Q: What does ML-DFT-r2SCAN give for ZrIr2 on InP(110)?
A: The interface energy is 0.6 J/m².

Q: What does ML-DFT-r2SCAN give for SrVO3 on top of 6H-SiC(000-1)?
A: The interface energy is -1.8 J/m².

Q: What does ML-DFT-r2SCAN give for HfNi2Si2 on AlGaAs2(001)?
A: The interface energy is 1.1 J/m².

Q: What does ML-DFT-r2SCAN give for YIn3 on top of Ga2AsP(001)?
A: The interface energy is 0.2 J/m².

Task: estimate the ML-DFT-r2SCAN result for ZrBi on top of diamond(100).
Answer: interface energy 3.5 J/m²

Q: What does ML-DFT-r2SCAN give for copper dialuminide on top of SiGe(100)?
A: The interface energy is 1.0 J/m².

Task: estimate the ML-DFT-r2SCAN result for Y5Ge3 on Ga2AsSb(001).
Answer: interface energy -0.8 J/m²

Task: estimate the ML-DFT-r2SCAN result for scandium on top of cadmium selenide (000-1).
Answer: interface energy -2.4 J/m²

Q: What does ML-DFT-r2SCAN give for yttrium monoselenide on top of zinc sulfide (110)?
A: The interface energy is -0.9 J/m².

Q: What does ML-DFT-r2SCAN give for titanium monoselenide on top of indium arsenide (100)?
A: The interface energy is 0.6 J/m².

Q: What does ML-DFT-r2SCAN give for Ti2Ga on top of silicon(100), with Te segregated at the interface?
A: The interface energy is 0.5 J/m².

Task: estimate the ML-DFT-r2SCAN result for tin triphosphide on top of SiGe(100).
Answer: interface energy 0.5 J/m²

Task: estimate the ML-DFT-r2SCAN result for Ti2AlN on top of gallium arsenide (110).
Answer: interface energy -0.3 J/m²

Q: What does ML-DFT-r2SCAN give for Pt3Sn on AlGaAs2(001)?
A: The interface energy is 0.1 J/m².

Q: What does ML-DFT-r2SCAN give for ZrVSi on top of β-Ga2O3(100)?
A: The interface energy is -1.8 J/m².

Q: What does ML-DFT-r2SCAN give for ScAg on top of In2AsP(001)?
A: The interface energy is -1.1 J/m².

Task: estimate the ML-DFT-r2SCAN result for calcium on top of β-Ga2O3(-201).
Answer: interface energy -6.4 J/m²

Q: What does ML-DFT-r2SCAN give for Ni5Ga3 on top of silicon(110)?
A: The interface energy is 0.2 J/m².

Task: estimate the ML-DFT-r2SCAN result for VIr3 on InAs(110).
Answer: interface energy 1.3 J/m²

Task: estimate the ML-DFT-r2SCAN result for nickel monosilicide on top of 4H-SiC(0001).
Answer: interface energy 1.9 J/m²

Q: What does ML-DFT-r2SCAN give for HfPd3 on top of zinc selenide (001)?
A: The interface energy is 1.1 J/m².

Q: What does ML-DFT-r2SCAN give for Ti2AlC on top of InGaAs2(001)?
A: The interface energy is -0.3 J/m².

Task: estimate the ML-DFT-r2SCAN result for niobium monoxide on top of gallium nitride (10-10).
Answer: interface energy -0.9 J/m²

Q: What does ML-DFT-r2SCAN give for ZrGa2 on top of indium arsenide (100)?
A: The interface energy is 0.5 J/m².

Task: estimate the ML-DFT-r2SCAN result for Sc5Si3 on AlGaN2(0001).
Answer: interface energy -0.6 J/m²

Task: estimate the ML-DFT-r2SCAN result for PdBi2 on top of aluminum phosphide (110).
Answer: interface energy 0.9 J/m²

Task: estimate the ML-DFT-r2SCAN result for IrGe on top of AlGaN2(0001).
Answer: interface energy 1.6 J/m²

Q: What does ML-DFT-r2SCAN give for ZrGa2 on top of 4H-SiC(0001)?
A: The interface energy is 1.9 J/m².

Task: estimate the ML-DFT-r2SCAN result for magnesium diboride on top of gallium arsenide (100).
Answer: interface energy 0.7 J/m²

Q: What does ML-DFT-r2SCAN give for erbium antimonide on top of 3C-SiC(100)?
A: The interface energy is 2.2 J/m².

Task: estimate the ML-DFT-r2SCAN result for PdSn on top of AlGaN2(0001).
Answer: interface energy 1.7 J/m²

Q: What does ML-DFT-r2SCAN give for PdSn3 on top of AlGaSb2(110)?
A: The interface energy is 0.4 J/m².